Machine-learning estimates for materials that may not exist (not calculations).

BaPd2In5 (Immm); ML-DFT (r2SCAN); free-carrier plasma frequency 4.6 eV
Hf4Rh3Zn (I4/mmm); ML-DFT (r2SCAN); free-carrier plasma frequency 4.0 eV
BaInSr (Pnma); ML-DFT (r2SCAN); free-carrier plasma frequency 1.7 eV
Nb2Zn4Tc (I41/a); ML-DFT (r2SCAN); free-carrier plasma frequency 2.9 eV
BaSc6Zr2 (P-6m2); ML-DFT (r2SCAN); free-carrier plasma frequency 2.0 eV
MoZnAl2 (I4/mmm); ML-DFT (r2SCAN); plasma energy ħω_p (r2SCAN) 2.0 eV
V6Ni5Pt (P-1); ML-DFT (r2SCAN); free-carrier plasma frequency 2.6 eV
Sc2TiP (Cmcm); ML-DFT (r2SCAN); free-carrier plasma frequency 1.9 eV
NaZr2Al3Hg (P2/m); ML-DFT (r2SCAN); free-carrier plasma frequency 2.7 eV
CaZrTeAl (F-43m); ML-DFT (r2SCAN); free-carrier plasma frequency 4.0 eV
Y4PtZn3 (P4/mmm); ML-DFT (r2SCAN); free-carrier plasma frequency 3.9 eV
HfZrMnCo (P4mm); ML-DFT (r2SCAN); free-carrier plasma frequency 3.5 eV